Calculated results with some random noise added

crystal & symmetry & system & theory & remark & result \\
\hline
SiGe & - & F in interstitial configuration [-1], ordered zinc-blende & approximate r2SCAN & - & rate-limiting migration barrier (in all three dimensions) 1.24 eV \\
hafnon, HfSiO4 & - & F_O-V_O complex & approximate HSE06 & - & ε(-1/-2) measured down from the conduction band edge 0.87 eV \\
monoclinic HfO2 & P21/c & Sn_Hf-Y_Hf complex & approximate HSE06 & the host may rearrange around Y_Hf(+1) & binding energy (positive if they attract) (Sn_Hf(0) + Y_Hf(+1) → Sn_Hf–Y_Hf(+1)) 0.12 eV \\
wurtzite GaN & - & nearest-neighbor pair of a V_Ga vacancy and Mg in place of one Ga atom & approximate HSE06 & the host may rearrange around Mg_Ga–v_Ga(+1); Mg_Ga–v_Ga can rearrange into a lower defect & energy released by the reaction Mg_Ga(0) + v_Ga(+1) → Mg_Ga–v_Ga(+1) 0.95 eV \\
ZnS & - & Si_i with charge +4, zinc-blende & approximate HSE06 & In r2SCAN a form with the displaced host atom further from the guest, or the host further rearranged, lies up to 0.5 eV below the lowest compact form & hopping barrier for long-range diffusion (in all three dimensions) 2.34 eV \\
silicon & - & interstitial H next to interstitial H & approximate HSE06 & - & fixed-charge binding energy for H_i(-1) + H_i(+1) → H_i–H_i(0) 1.83 eV \\
β-Ga2O3 & - & N_O substitutional defect adjacent to Li occupying one Ga site & approximate HSE06 & Li_Ga–N_O(+5) has rearranged away from the named sites; the host may rearrange around Li_Ga–N_O(+5); Li_Ga–N_O(+5) may not be converged & +5/+3 ionization level above the VBM 0.75 eV \\
4H-SiC & - & single Cl atom replacing C directly beside Be substituting for Si & approximate HSE06 & - & complex binding energy with E_F at the conduction band's bottom 2.06 eV \\